La0.5Y0.5InO3/AgNbO3 on YInO3(001) | an ML model of a dielectric-dependent hybrid + spin-orbit coupling (remark: this method failed a lab check) | VBM of La₀.₅Y₀.₅InO₃ relative to AgNbO₃: -0.74 eV
amorphous gallium-tellurium-selenium (45 at.% Ga, 36 at.% Te and 19 at.% Se) | ML-r2SCAN (remark: a learned potential made the glass) | εs: 14.4
Zr6BeB2N4 (space group R-3m) | ML-PBEsol | modulus of elasticity in shear: 153 GPa
a-Sc-Si-Ta-O (cation ratio Sc:Si:Ta = 57:27:16) | ML-HSE06 (remark: a learned potential made the glass) | estimated band gap (tail states included): 5.23 eV
a-Ga₀.₉Be₀.₁O₁.₂₄N₀.₁₄/GaN heterojunction | ML-r²SCAN with hybrid band edges (remark: a learned potential made the glass; this method failed a lab check) | conduction band discontinuity (Ga₀.₉Be₀.₁O₁.₂₄N₀.₁₄ minus GaN): 0.44 eV
C18H36Br4N8O6Ba (space group P-1) | ML-r²SCAN+rVV10 | valence-band hole effective mass: 10.1 m_0
Hf₂Au/ZnO(0001) contact | ML-r²SCAN with HSE06 band edges (remark: this method failed a lab check) | n-type Schottky barrier: -0.44 eV
RhSi/InGaP₂(110) contact | ML-r2SCAN | specific interface energy γi: 1.14 J m-2
single-layer α-In₂Se₃ (octahedral In down) contacted by CoSi₂(111) | ML-r²SCAN+rVV10 with HSE06 band edges (remark: this method failed a lab check) | n-type Schottky barrier: -0.38 eV
ZrIn₂ (space group No. 141) | ML-r2SCAN | electron-phonon resistivity at 300 K: 23.8 μΩ·cm
Pt₃Pb/GaSb(110) contact | ML-r2SCAN | specific interface energy γi: -0.70 J m-2
monoclinic MnC₂O₄·2H₂O | ML-HSE06 | optical dielectric constant: 2.44
Cd₃Zn₁₂RuSe₁₆ (space group No. 121) | ML-vdW-DF3-opt2 | ΔEf: -0.56 eV per atom
Hg₀.₃₁₂₅Zn₀.₆₈₇₅Se/CdS₀.₅Se₀.₅, strained to InP (001) | ML-HSE06 + spin-orbit coupling (remark: this method failed a lab check) | CBM of CdS₀.₅Se₀.₅ relative to Hg₀.₃₁₂₅Zn₀.₆₈₇₅Se: 0.02 eV
TlGa₃N₂ (space group No. 194) | ML-HSE06 | ΔEf: -0.05 eV per atom
CuZn(110)/CaCO₃(101̄4) | ML-r²SCAN+rVV10 with HSE06 band edges | n-type Schottky barrier: 3.71 eV